Estimated by a model fitted to DFT

With surrogate HSE06, we obtain for a Hf atom at an interstitial site beside W replacing a Hf atom in m-HfO2 (remark: shallow levels aren't counted) a (0/-1) level measured from the valence band maximum of 4.77 eV.